{"formula": "film of crystalline Ni3Ru on a-ZrO2", "xc": "ML-DFT-r2SCAN", "remark": "a learned potential made the glass", "unrelaxed W_sep [J m⁻²]": 1.61}
{"formula": "ScSiN2H", "sg": "Pca2_1, no. 29", "xc": "ML-DFT-PBEsol", "shear modulus of elasticity [GPa]": 80}
{"formula": "Sr5Ni3PtO13", "sg": "C2/c, no. 15", "xc": "ML-DD-RSH-CAM with spin-orbit coupling", "estimated bandgap [eV]": 3.33}
{"formula": "(211)-oriented ScAsO4 surface", "sg": "I4_1/a, no. 88", "xc": "ML-RPBE", "RPBE-calculated hydrogen adsorption energy ΔE_H* [eV]": -0.07}
{"formula": "film of MgRu on a-ZrO2", "xc": "ML-DFT-r2SCAN", "remark": "a learned potential made the glass", "unrelaxed W_sep [J m⁻²]": 2.26}
{"formula": "(210)-oriented K2Se3 surface", "sg": "Pnma, no. 62", "xc": "ML-DFT-r2SCAN", "surface energy [J m⁻²]": 0.21}
{"formula": "Sr11CdSe3S9", "sg": "Cm, no. 8", "xc": "ML-r2SCAN+rVV10", "electron effective mass m* [m0]": 0.47}
{"formula": "C14H20O3S", "sg": "C2", "case": "(10-3) surface", "xc": "ML-RPBE", "RPBE-calculated hydrogen adsorption energy ΔE_H* [eV]": 0.69}
{"formula": "Mo2GaC(0001)/nickel oxide (100)", "xc": "ML-r2SCAN+rVV10", "remark": "this method failed a lab check", "ideal work of separation [J m⁻²]": 2.91}
{"formula": "Rb7CrRe3O17", "sg": "P21/c", "xc": "ML-DFT-r2SCAN", "electronic contribution to the dielectric constant": 2.73}
{"formula": "potassium oxide (110)/tin monoxide (001) interface", "xc": "ML-r2SCAN+rVV10 with HSE06 band edges", "valence band offset of K2O with respect to SnO [eV]": -0.51}
{"formula": "Rh2AuGa2", "sg": "P4/mbm, no. 127", "xc": "ML-DFT-r2SCAN", "estimated bandgap [eV]": 0.00}
{"formula": "Al0.75Ga0.25P0.625Sb0.375/InxGa1−xAs (x = 0.8125) heterostructure on GaSb(110)", "xc": "ML-HSE06+SOC", "remark": "this method failed a lab check", "conduction band offset of In0.8125Ga0.1875As with respect to Al0.75Ga0.25P0.625Sb0.375 [eV]": -0.75}
{"formula": "Ba7CaY2Tl3F25", "sg": "P1", "xc": "ML-r2SCAN+rVV10", "electron effective mass m* [m0]": 1.50}
{"formula": "Pt", "sg": "Fm-3m, no. 225", "case": "P in dilute solid solution", "xc": "ML-DFT-r2SCAN", "solution energy relative to the elemental solute [eV]": 0.37}
{"formula": "Re3Cr3Si2", "sg": "R32", "case": "(01-12) surface", "xc": "an ML model of the study of adsorption in HSE06+D4 (starting from r2SCAN's structures)", "CO adsorption energy (HSE06+D4) [eV]": -2.65}
{"formula": "LuTiO", "sg": "R-3m", "xc": "ML-DFT-r2SCAN", "estimated bandgap [eV]": 0.00}
{"formula": "amorphous AgSbSe (atomic ratio Ag:Sb:Se = 38:41:21)", "xc": "ML-r2SCAN with HSE06's shift", "remark": "a learned potential made the glass; this method failed a lab check", "estimated Tauc optical gap [eV]": 0.46}
{"formula": "(010)-oriented Ga2Si surface", "sg": "P2/c, no. 13", "xc": "ML-RPBE", "RPBE-calculated chlorine adsorption energy ΔE_Cl* [eV]": -0.65}
{"formula": "IrGe/gallium phosphide (110) interface", "xc": "ML-r2SCAN with HSE06 band edges", "remark": "this method failed a lab check", "Φ_Bn [eV]": 1.37}
{"formula": "Si2Bi4Sb6Pd6Pt3", "sg": "Amm2", "xc": "ML-DFT-r2SCAN", "formation energy per atom [eV per atom]": -0.35}
{"formula": "amorphous Hf–Ba–O–N (29.3 at.% Hf, 12 at.% Ba, 34.6 at.% O and 24.1 at.% N)", "xc": "ML-r2SCAN+rVV10", "remark": "a learned potential made the glass", "mass density (ρ) [g cm⁻³]": 8.12}
{"formula": "monolayer MoTe2 on Sn(101)", "xc": "ML-r2SCAN+rVV10 with HSE06 band edges", "remark": "this method failed a lab check", "Φ_Bn [eV]": 0.57}
{"formula": "Au4Ru3", "sg": "I4/mmm, no. 139", "xc": "ML-DFT-r2SCAN", "plasma energy ħω_p [eV]": 5.11}
{"formula": "amorphous As41Ge21Si7Te23O8", "xc": "ML-r2SCAN+D3", "remark": "a learned potential made the glass", "form. energy [eV per atom]": -0.05}
{"formula": "Zn3Lu on amorphous Al2O3", "xc": "ML-DFT-r2SCAN", "remark": "a learned potential made the glass; this method failed a lab check", "effective work function [eV]": 3.58}
{"formula": "film of crystalline Mo3VC4 on a-HfO2", "xc": "ML-DFT-r2SCAN", "remark": "a learned potential made the glass; this method failed a lab check", "effective work function [eV]": 4.41}
{"formula": "La4Si7", "sg": "C222_1, no. 20", "case": "La_Si–Si_La double antisite, charge: 0", "xc": "ML-DFT-r2SCAN", "E_f (close antisite pair) [eV]": 3.56}
{"formula": "Hf2CuB2", "sg": "Cmmm, no. 65", "xc": "ML-DFT-r2SCAN", "intrinsic resistivity at 300 K [μΩ-cm]": 20.3}
{"formula": "Cu2NiSnS4", "sg": "P1, no. 1", "xc": "ML-DFT-r2SCAN", "electron effective mass m* [m0]": 1.65}
{"formula": "Fm-3m ZrN(100) on Fm-3m Rb2O(100)", "xc": "ML-r2SCAN+rVV10 with HSE06 band edges", "remark": "this method failed a lab check", "Φ_Bn [eV]": 1.99}
{"formula": "amorphous GeTeSe (atomic ratio Ge:Te:Se = 47:46:7)", "xc": "ML-r2SCAN+D3", "remark": "a learned potential made the glass", "form. energy [eV per atom]": 0.03}